These calculated values have been blurred a little, so none is exact.

Question: For a vacancy of Cd next to interstitial H in zinc-blende CdTe (F-43m), what is the binding energy of the complex (energy released on pairing) for neutral pair from neutral constituents in approximate HSE06? Answer: about 2.02 eV.
Question: For an Al dopant on a Ga site next to a Si dopant on a Ga site (Al(Ga)–Si(Ga)) in IGZO (P2/m, an ordered alloy), what is the binding energy of the complex (energy released on pairing) for neutral pair from neutral constituents in approximate HSE06? Answer: 0.3 eV.
The approximate HSE06 functional places the binding energy of the complex (energy released on pairing) for neutral pair from neutral constituents for Ga on Si's site next to N on O's site in alpha-quartz SiO2 (P3221) at about 1.3 eV.
For a Zn dopant on a Cu site next to the O vacancy (Zn(Cu)–V(O)) in copper(I) oxide (Pn-3m), we find the approximate HSE06 binding energy of the complex (energy released on pairing) for neutral pair from neutral constituents to be 0.16 eV.
For the binding energy of the complex (energy released on pairing) for neutral pair from neutral constituents of a N dopant on an O site next to a Si dopant on an Al site (N(O)–Si(Al)) in rhombohedral perovskite LAO, approximate HSE06 yields about 3.61 eV.
Here the binding energy of the complex (energy released on pairing) for neutral pair from neutral constituents for a Ga dopant on a Ti site next to a Ga dopant on a Ti site (Ga(Ti)–Ga(Ti)) in rutile titanium dioxide (remark: sensitive to the host's soft mode; Ga_Ti–Ga_Ti can rearrange into a lower defect) is given by approximate HSE06 as about 0.6 eV.
Method: approximate HSE06; property: binding energy of the complex (energy released on pairing) for neutral pair from neutral constituents; structure: a Ge dopant on a Si site next to the F interstitial (Ge(Si)–F(i)) in 4H-silicon carbide; value: about 0.1 eV.
Note that the approximate HSE06 binding energy of the complex (energy released on pairing) for neutral pair from neutral constituents for Sc on Si's site next to Si on C's site in 4H-SiC (P63mc) is about 0.5 eV.
Approximate HSE06 predicts the binding energy of the complex (energy released on pairing) for neutral pair from neutral constituents for C on N's site next to P on Si's site in Si2N2O (Cmc21) to be about 5.0 eV.
The binding energy of the complex (energy released on pairing) for neutral pair from neutral constituents that approximate HSE06 assigns to a Ti dopant on a Ga site next to a Zr dopant on a Ga site (Ti(Ga)–Zr(Ga)) in beta-gallium(III) oxide is about 0.42 eV.
Based on approximate HSE06, the binding energy of the complex (energy released on pairing) for neutral pair from neutral constituents for a Ge dopant on a Zr site next to interstitial O (Ge(Zr)–O(i)) in monoclinic zirconium dioxide is estimated at about 0.75 eV.
The binding energy of the complex (energy released on pairing) for neutral pair from neutral constituents for a Ca dopant on an Al site next to the O vacancy (Ca(Al)–V(O)) in alpha-aluminum oxide (R-3c), according to approximate HSE06, is 4.78 eV.
In the approximate HSE06 description of Sr on Hf's site next to Ta on Hf's site in HfZrO4 (Pc, an ordered alloy), the binding energy of the complex (energy released on pairing) for neutral pair from neutral constituents is 3.69 eV.
The approximate HSE06 value of the binding energy of the complex (energy released on pairing) for neutral pair from neutral constituents for Be on Ga's site next to a vacancy of In in CuAu-I ordered InGaAs2 (P-4m2, an ordered alloy) (remark: Be_Ga–v_In(0) can rearrange into a lower defect; the host may rearrange around Be_Ga–v_In(0); Be_Ga–v_In can rearrange into a lower defect; v_In can rearrange into a lower defect) is about 1.0 eV.
For reference, the approximate HSE06 binding energy of the complex (energy released on pairing) for neutral pair from neutral constituents for a Ga dopant on an Al site next to the O vacancy (Ga(Al)–V(O)) in theta-aluminum oxide is 1.02 eV.
The approximate HSE06 result for the binding energy of the complex (energy released on pairing) for neutral pair from neutral constituents of P on Si's site next to P on Si's site in 4H-SiC (P63mc) is about -0.15 eV.
In the approximate HSE06 description of N on O's site next to a vacancy of In in InGaZnO4 (P2/m, an ordered alloy) (remark: the host may rearrange around v_In(0)), the binding energy of the complex (energy released on pairing) for neutral pair from neutral constituents is 2.96 eV.
If approximate HSE06 is used for an Y dopant on an Al site next to the Al vacancy (Y(Al)–V(Al)) in alpha-aluminum oxide (R-3c) (remark: Y_Al–v_Al can rearrange into a lower defect; v_Al can rearrange into a lower defect), the resulting binding energy of the complex (energy released on pairing) for neutral pair from neutral constituents is 0.89 eV.
